Machine-learning estimates for known or invented materials

Calculations on rhombohedral Bi$_2$Zr$_3$O$_6$(BO$_3$)$_2$ (space group R$\bar{3}$) with ML-HSE06 yield a predicted band gap E$_g$ of 4.49 eV. Calculations on tetragonal Pd$_2$ZnAl (space group I4mm) with ML-LDA yield a heat of formation of -0.77 eV/atom.